| formula | space group | system | functional | remark | result |
|---|---|---|---|---|---|
| C8H18N4O3 | C2/c | Se(i) | an ML model of the study of a defect (r2SCAN, against HSE06's band edges) | further charges may be stable | formation energy of the defect with the Fermi level at mid-gap, under growth conditions that favour it 2.7 eV |
| Ca5Sc2Al10Ag3 | Pnma | (102) face | ML-r2SCAN | - | specific surface energy 1.1 J/m^2 |
| amorphous Si-Sn-O (cation ratio Si:Sn = 64:36) | - | - | ML-r2SCAN+rVV10 | a learned potential made the glass | material density 3.6 g/cc |
| RaPbSi2O6 | Cmcm | (010) surface | an ML model of the study of adsorption in HSE06+D4 (starting from r2SCAN's structures) | - | hydrogen adsorption energy E_ads at the HSE06-D4 level 1.3 eV |
| Al4GeO8 | R3m | - | ML-r2SCAN+rVV10 | - | compression modulus 199 GPa |
| GaCu2BF10 | C2 | - | ML-r2SCAN | - | hole effective mass 19 m0 |
| SrDy2ZnO5 | P4/mbm | - | ML-r2SCAN | - | hole effective mass 1.1 m0 |
| Ti4W3Ga | R-3m | (10-14) face | ML-r2SCAN | - | work function 3.8 eV |
| NiPd3Zn2 | Cmmm | - | ML-r2SCAN | - | modulus of rigidity (G) 57 GPa |
| Ti4AlPd8Se8 | P-1 | - | ML-r2SCAN | - | predicted band gap Eg 0.0 eV |
| amorphous niobium germanium oxide (Ge/(Nb+Ge) = 0.46) | - | - | ML-r2SCAN+rVV10 | a learned potential made the glass | material density 3.9 g/cc |
| CaBeS2 | Pmc21 | - | ML-HSE06 | - | ε_inf 4.7 |
| CsGaSe2 | I4/mcm | (001) face | ML-r2SCAN | - | specific surface energy 0.2 J/m^2 |
| NaYCd2Te4 | P-3m1 | (01-12) face | ML-r2SCAN+rVV10 | - | ionization energy 5.2 eV |
| LaPd2Ge2 | I4/mmm | Pd and Ge on each other's sites, charge: 0 | ML-r2SCAN | - | site-exchange energy for two neighboring atoms 1.2 eV |
| Hf2MnOs | Fm-3m | (111) surface | ML-r2SCAN | - | specific surface energy 2.3 J/m^2 |
| Fe2Pd3Au6 | C2/m | - | ML-r2SCAN | - | compression modulus 158 GPa |
| amorphous Se-Ge-As-In (28 at.% Ge, 11 at.% As and 7 at.% In, balance Se) | - | - | ML-r2SCAN+rVV10 | a learned potential made the glass | ΔE_form -0.2 eV/atom |
| AuGeAs | C2 | C(As) | ML-HSE06 | further charges may be stable | charge-state transition level (-1/0) referenced to the VBM 0.0 eV |
| amorphous Co70La22Ge8 | - | - | ML-r2SCAN | a learned potential made the glass; the modulus is about 15% above a fully relaxed glass's | E 72 GPa |
| Ho2TeSe2 | Immm | (103) face | ML-r2SCAN+rVV10 | - | specific surface energy 0.6 J/m^2 |
| amorphous Si47Se49S4 | - | - | ML-r2SCAN+rVV10 | a learned potential made the glass | ΔE_form -0.3 eV/atom |
| R-3m Sb(0001) on P21/c SrNb2O6(011) | - | - | ML-r2SCAN+rVV10 | this method failed a lab check | work of separation 0.3 J/m^2 |
| Y2Fe2CuPo | P63/mmc | - | ML-r2SCAN | - | predicted band gap Eg 0.0 eV |